Estimates, from a fitted model

For each compound: ML-estimated formation enthalpy [eV/atom]; ML-estimated thermal conductivity [W/(cm K)]; ML-estimated bulk modulus K [gigapascals]; ML-estimated volume per atom V₀ [Å³ per atom]
Sb6W2S13 -0.36 0.0129 27.5 23.4
AuSiV2 -0.32 0.126 177 14.21
MnRuCl6 -1.02 0.0155 14.5 24.0
YbZn16 -0.17 0.391 81 15.80
Er1.21Mn0.79O3 -3.21 0.0345 163 12.48
Ru(SeS3)2 -0.18 0.0337 16.7 22.9
KTlS2 -0.77 0.0100 23.7 26.5
BiCl5 (No. 12) -0.67 0.0066 11.3 30.4
CsHfCoAs2F17 -2.71 0.0103 16.7 16.11
Ca4Mg4NbN7 -1.11 0.0299 103 13.82
ZrPt2 -1.02 0.143 199 17.01
Ta4Ga -0.17 0.132 203 17.42
Li5Au3 -0.42 0.65 51 15.54
K6PS5Cl -1.40 0.0078 19.6 28.8
BaBr3 -1.98 0.0066 23.5 32.4
ErCr6Ni3P5O26 -2.44 0.0430 143 10.82